These calculated values have been blurred a little, so none is exact.

If approximate HSE06 with spin–orbit coupling is used for the Sn-on-Si substitution with 6 Ti and 2 Si neighbours in the film of the a-Ti₀.₅₀Si₀.₅₀-on-Si contact (site 1, sample 11), the resulting segregation energy relative to the bulk is about 0.6 eV.
For a cadmium–beryllium defect pair (Cd_In–Be_In) in zinc-blende InP (F4̄3m) (remark: the host may rearrange around Be_In–Cd_In(0)), the binding energy E_b (energy cost of separating the pair) for neutral defects expected from approximate HSE06 hybrid DFT is about 0.8 eV.
The short answer is that the approximate r2SCAN meta-GGA migration barrier for 3D diffusion for titanium-vacancy-assisted migration of titanium-site zirconium in hcp Ti (P6₃/mmc) is about 1.09 eV.
Approximate HSE06 hybrid DFT (2-/3-) thermodynamic transition level above the valence band edge for Si on Sb's site next to a vacancy of Ga in zinc-blende GaSb (F-43m) (remark: Si_Sb–v_Ga can rearrange into a lower defect): 0.11 eV.
In approximate r2SCAN meta-GGA, the dopant energy at the interface relative to that in bulk Si₀.₅Ge₀.₅ associated with the lithium interstitial defect at the interface formed by Si₀.₅Ge₀.₅ on the (111) face of silicon (incorporated dose: 1.95x10^14 at/cm2) (remark: the alloy is an ordered stand-in) is about 0.0 eV.
Result for I in Co at 750 K, approximate r2SCAN meta-GGA level, ΔG_seg at grain boundaries: about -1.45 eV.
Going by approximate r2SCAN meta-GGA, the migration barrier for 3D diffusion for rhodium-vacancy-assisted migration of rhodium-site cobalt in fcc Rh (Fm3̄m) should be about 1.50 eV.
Approximate HSE06 hybrid DFT predicts the binding energy E_b (energy cost of separating the pair) for La_Hf[-] + v_O[+] -> (La_Hf-v_O)[0] for La on Hf's site next to a vacancy of O in HfO2 (Pca21) to be about 0.9 eV.
The approximate r2SCAN+rVV10 with HSE06 band edges functional places the CBM of In₂Se₃-oct relative to HfS₃ for an In2Se3-oct/HfS₃ van der Waals heterostructure at -0.61 eV.
At the approximate r2SCAN meta-GGA level, the binding energy E_b (energy cost of separating the pair) for Al_Hf[0] + Hᵢ[+] -> (Al_Hf-Hᵢ)[+] for a hydrogen–aluminum defect pair (Hᵢ–Al_Hf) in monoclinic ordered Hf₀.₅Zr₀.₅O₂ (Pc, ordered arrangement of the alloy atoms) is about 0.34 eV.
In the approximate HSE06 hybrid DFT description of Taᵢ migration in fluorite-type CaF₂ (Fm3̄m, charge state +2, unpaired electrons: 1), the migration barrier for 3D diffusion is about 2.73 eV.
For a vacancy–silicon defect pair (v_La–Si_Al) in rhombohedral LaAlO₃ (R3̄c) (remark: the host may rearrange around Si_Al–v_La(0)), the binding energy E_b (energy cost of separating the pair) for neutral defects expected from approximate HSE06 hybrid DFT is 5.06 eV.
Approximate r2SCAN+rVV10 with HSE06 band edges predicts the CBM of PbI₂ relative to SnS for a PbI₂/SnS van der Waals heterostructure to be -0.70 eV.
For a potassium–carbon defect pair (Kᵢ–C_O) in alpha-quartz SiO₂ (P3₂21), approximate HSE06 hybrid DFT gives the binding energy E_b (energy cost of separating the pair) for neutral defects as 4.31 eV.
Applied to a silicon–aluminum defect pair (Si_Ge–Al_Ge) in rutile GeO₂ (P4₂/mnm), approximate PBE0 gives the binding energy E_b (energy cost of separating the pair) for Al_Ge[-] + Si_Ge[0] -> (Al_Ge-Si_Ge)[-] as about 0.00 eV.
We report the approximate r2SCAN meta-GGA ΔG_seg at grain boundaries for O solute in Ta at 400 K as about -1.27 eV.
According to approximate r2SCAN meta-GGA, the binding energy E_b (energy cost of separating the pair) for N_S[0] + v_S[0] -> (N_S-v_S)[0] for a vacancy–nitrogen defect pair (v_S–N_S) in tungstenite (WS₂) (P6₃/mmc) equals about 0.36 eV.
